ML-r²SCAN predicts that CoMo2ScTi6 (space group Pbam, orthorhombic) has a resistivity at 300 K of 123 μΩ cm.